## SrLaPSe (space group R3m), Se and Sr on each other's sites, charge: 0
ML-r2SCAN+rVV10 results
E_f (close antisite pair): 8.10 eV

## CaGeO3 (calcium metagermanate) (space group Pnma), Ca–Ge antisite pair, charge: 0
ML-r2SCAN meta-GGA results
E_f (close antisite pair): 4.63 eV

## Cu3SiP7 (space group P21/m), Cu and Si on each other's sites, charge: 0
ML-r2SCAN meta-GGA results
E_f (close antisite pair): 1.61 eV

## NiRhPdGa (space group F-43m), Rh–Ga antisite pair, charge: 0
ML-r2SCAN meta-GGA results
E_f (close antisite pair): 0.98 eV

## Y4AgGa3 (space group P6_3/mmc), Y–Ag antisite pair, charge: 0
ML-r2SCAN meta-GGA results
E_f (close antisite pair): 1.66 eV

## BaAu2 (space group P6/mmm), Ba–Au antisite pair, charge: 0
ML-r2SCAN meta-GGA results
E_f (close antisite pair): 4.06 eV

## VGa (space group Cmcm), Ga–V antisite pair, charge: 0
ML-r2SCAN meta-GGA results
E_f (close antisite pair): 2.41 eV

## Zr2Li3Cu2 (space group Cmmm), Li–Zr antisite pair, charge: 0
ML-r2SCAN meta-GGA results
E_f (close antisite pair): 0.64 eV

## AlGaSb2 (space group R3m), Ga and Al on each other's sites, charge: 0
ML-r2SCAN+rVV10 results
E_f (close antisite pair): -0.08 eV

## NiP2O6 (nickel metaphosphate) (space group Pbcn), Ni–P antisite pair, charge: 0
ML-r2SCAN meta-GGA results
E_f (close antisite pair): 4.00 eV

## GaGe2As (space group Pmn2_1), Ga–Ge antisite pair, charge: 0
ML-r2SCAN+rVV10 results
E_f (close antisite pair): 0.26 eV

## Na2MnS3 (space group C2/m), Mn–S antisite pair, charge: 0
ML-r2SCAN+rVV10 results
E_f (close antisite pair): 4.35 eV